Estimates, from a fitted model

For each compound: ML-estimated atomic volume Ω [Å³]; ML-estimated thermal conductivity [W/(m K)]; ML-estimated bulk modulus [GPa]
Ti$_5$CuBi$_3$, 19.52 4.94 96
EuNbPO$_2$, 15.58 2.69 116
AgCr2CoH4O10, 10.97 1.49 49.7
ReClO$_2$F$_3$, 17.22 1.13 11.2
monoclinic AgInW$_5$H (P2$_1$/c, monoclinic), 14.89 17.4 224
Bi6GeP4, 27.1 3.03 42.9
CrSeO$_6$, 14.48 3.22 20.2
hexagonal LaCl$_3$O$_{12}$ (P6$_3$/m, hexagonal), 13.74 2.13 36.0